# Surrogate-model predictions for known or invented materials (not calculations)

Q: What does ML-r2SCAN give for ZnAl4Sb4Se in R3m?
A: The static εr is 11.6.

Task: estimate the ML-r2SCAN result for Ag3BMoS5 in Imm2.
Answer: static εr 9.1

Task: estimate the ML-r2SCAN result for NaCaF3 in Pnma.
Answer: static εr 8.7

Task: estimate the ML-r2SCAN result for Zr2WO7 in P21.
Answer: static εr 28.4

Task: estimate the ML-r2SCAN result for Al2TeO6 in Pbcn.
Answer: static εr 10.5

Task: estimate the ML-r²SCAN and r²SCAN+rVV10 result for tellurium(IV) iodide (TeI4) in C2/c.
Answer: static εr 15.9

Q: What does ML-r2SCAN give for TeW3Se9O3 in P-1?
A: The static εr is 14.0.

Q: What does ML-r2SCAN give for CaSc2Se4 in Cmcm?
A: The static εr is 23.7.

Task: estimate the ML-r²SCAN and r²SCAN+rVV10 result for beryllium difluoride (BeF2) in Ibam.
Answer: static εr 3.62

Q: What does ML-HSEsol give for AgHg4I3Br2 in C2221?
A: The static εr is 11.5.

Q: What does ML-r2SCAN give for Sc3CH3F8 in Cm?
A: The static εr is 7.8.

Q: What does ML-r²SCAN and r²SCAN+rVV10 give for Cs2SnP2 in Ibam?
A: The static εr is 10.3.

Q: What does ML-r2SCAN give for Ag2ZnSiSe4 in P1?
A: The static εr is 9.8.

Task: estimate the ML-r2SCAN result for Sc3GaS6 in Cmc21.
Answer: static εr 17.1

Q: What does ML-r²SCANh give for Lu2Te2O9 in Cmce?
A: The static εr is 12.7.

Q: What does ML-r²SCAN0 give for Sr3Lu2Si3O12 in Ia-3d?
A: The static εr is 9.3.

Q: What does ML-r2SCAN give for barium zinc oxysulfide (BaZnOS) in Pca21?
A: The static εr is 12.4.

Q: What does ML-r²SCAN and r²SCAN+rVV10 give for ordered ZnTe0.25S0.75 in R3m?
A: The static εr is 9.4.

Q: What does ML-r2SCAN give for TiGeO4 in P21/c?
A: The static εr is 86.

Q: What does ML-r²SCAN+rVV10 give for Ag2MgSnS4 in I-42m?
A: The static εr is 8.3.

Task: estimate the ML-r²SCAN and r²SCAN+rVV10 result for K4Al2Te3P4S12 in P1.
Answer: static εr 8.2

Task: estimate the ML-r2SCAN result for BaTiHfO5 in C2/c.
Answer: static εr 28.5

Task: estimate the ML-r2SCAN result for Al6IrO12 in R-3.
Answer: static εr 18.5

Q: What does ML-r²SCAN and HSE06 give for CuZnSnO4 in C2/m?
A: The static εr is 10.2.

Task: estimate the ML-r2SCAN result for Nd2ThO5 in Pnma.
Answer: static εr 19.8

Task: estimate the ML-r²SCAN+U and HSE06 result for CaSn(OH)2S2 in P-3m1.
Answer: static εr 9.0

Q: What does ML-r²SCAN and r²SCAN+rVV10 give for Ba3SeS2 in Immm?
A: The static εr is 12.5.

Q: What does ML-r²SCAN+U and HSE06 give for H17C17SN3O in P-1?
A: The static εr is 3.93.

Task: estimate the ML-r²SCAN+U and HSE06 result for SrCeTi11ClO21 in P-31m.
Answer: static εr 30.6

Task: estimate the ML-r²SCAN+rVV10 result for In2AlPSe3 in P2221.
Answer: static εr 10.5

Task: estimate the ML-r2SCAN result for CaSn2Se4F2 in C2/m.
Answer: static εr 14.1

Q: What does ML-r2SCAN give for cobalt(IV) oxide (CoO2) in C2/c?
A: The static εr is 12.5.